# A fitted model's guesses for known or invented materials (not first-principles results)

F6H3La [R3m, rhombohedral] by ML-HSE06 hybrid DFT => predicted direct band gap 9.48 eV
FePtInO5 [P2221] by ML-r²SCANh => predicted direct band gap 2.45 eV